Machine-learning estimates, not calculations

## α-Al (111) covered by tetragonal VNi3 (112)
surrogate r²SCAN+rVV10 results
work of separation: 3.99 J/m²

## tetragonal BaHI (001) covered by hexagonal BaAg5 (11-21)
surrogate r²SCAN+rVV10 results
remark: this method failed a lab check: work of separation
work of separation: 0.34 J/m²